Estimated by a model fitted to DFT

Formula & Symmetry & Case & Theory & Migration barrier [eV] \\
\hline
tin dioxide & #136 & oxygen-vacancy-assisted migration of oxygen-site arsenic, rutile, charge state +1 & ML-predicted DFT-r2SCAN & 2.48 \\
ZnO & P63mc & Ni migration by the interstitial mechanism, wurtzite, charge 0 & ML-predicted DFT-r2SCAN & 0.76 \\